A fitted model's guesses for known or invented materials:

When YBiAl2O6 in P21/m, #11 is calculated with ML-GGA-PBEsol, the G is 115 GPa. We ran ML-r²SCAN on K4Cu4Ge19 in P-43n, #218 (temperature: 300) and found that its isotopically pure average lattice thermal conductivity at 300 K (r2SCAN, BTE) is 2.05 W/m-K. We ran ML-r²SCAN on Sr5CaV8O26 in P21/m, #11 (absolute temperature 300 K) and found that its κ_L (isotopically pure) is 1.36 W/m-K. We ran ML-r²SCAN on Sc4YAs8 in R-3m, #166 and found that its estimated E_g is 0.00 eV. When the (100) surface of Ag2CdGeSe4 in I-42m (from the bulk band edges) is calculated with ML-r2SCAN+rVV10, the E_vac − E_VBM is 5.57 eV. When a CrIn3/a-Al2O3 stack is calculated with ML-r²SCAN (remark: a learned potential made the glass; this method failed a lab check), the WF_eff is 4.06 eV. We ran ML-r²SCAN on Ca7Cd5S12 in P-3m1, #164 and found that its r2SCAN electronic dielectric constant is 5.27. When LiGaSi2N4 in Pc, #7 is calculated with ML-r²SCAN, the isotopically pure average lattice thermal conductivity at 300 K (r2SCAN, BTE) is 73 W/m-K. When Ca2Y2(B2O5)(BO3)2 in C2/c, #15 is calculated with ML-r²SCAN, the ε_inf is 3.08. When H_i in CaAl2Te4 in P4/nbm, #125 (under the most favorable growth conditions for the defect) is calculated with ML-r2SCAN+rVV10 with HSE06 band edges (remark: further charges may be stable), the E_form (E_F at midgap) is 1.76 eV. We ran ML-r²SCAN on Mg in dilute solid solution in Sc (scandium) in Fm-3m, #225 and found that its solution energy referenced to the solute's elemental chemical potential is -0.02 eV. We ran an ML model of a learned potential on amorphous SiTaAlOx (Si:Ta:Al = 45:32:23) and found that its ρ is 3.88 g cm⁻³.